Machine-learning estimates for real and hypothetical materials (not first-principles results):

[ML-r2SCAN+rVV10] monoclinic thallium lead tin bromide (TlPbSnBr5) (C2/c): modulus of rigidity (G) = 4.88 GPa
[ML-DFT (r2SCAN)] tetragonal intermetallic MnAu2 (I41/amd): bulk modulus = 133 GPa
[ML-DFT (r2SCAN)] hexagonal intermetallic PrCuIn (P-62m): ρ(300 K) = 58 uOhm cm
[ML-DFT (r2SCAN)] a-SiO2 with a crystalline TiAlN2 overlayer (remark: a learned potential made the glass; this method failed a lab check): effective work function of the metal on the dielectric = 3.19 eV